Surrogate-model predictions for possibly hypothetical materials (not calculations)

Compound	Space group	Theory	Refractive index at long wavelengths
C₁₅H₁₆N₂O₆	P2₁	ML-r2SCAN+rVV10 shifted to the HSE06 gap	1.73
SrMnGa₂O₆	R3	ML-r2SCAN+U shifted to the HSE06 gap	2.09
C₈H₁₄CaCl₂F₆O₄	P1̄	ML-r2SCAN+rVV10 shifted to the HSE06 gap	1.537
AgFe(SeO4)2	C2/m	ML-r2SCAN+U shifted to the HSE06 gap	1.92
Ba4ZrAs4	R-3	ML-r2SCAN+rVV10 shifted to the HSE06 gap	2.85
Mn2FeSb3(AsO4)6	P1	ML-r2SCAN+U shifted to the HSE06 gap	1.86
MnIr2O4	Fd-3m	ML-r2SCAN+U shifted to the HSE06 gap	2.53
KSeO₃F	P2₁/c	ML-r2SCAN shifted to the HSE06 gap	1.565
Rb₆MnBr₈	Fm3̄m	ML-r2SCAN+U+rVV10 shifted to the HSE06 gap	1.62
CsHgAlTe3	C2/c	ML-r2SCAN shifted to the HSE06 gap with spin–orbit coupling	2.58
Ba₃CoPt₂O₈	Cmcm	ML-r2SCAN shifted to the HSE06 gap with spin–orbit coupling	2.27
AgHg(SO₄)₂	C2/m	ML-r2SCAN shifted to the HSE06 gap	2.07